Values estimated by a neural network for possibly hypothetical materials (not simulated directly).

ML-DFT (r2SCAN) run on Ga2AsSb(110)/PdCoO2 interface finished: interface energy per unit area = -1.79 J/m^2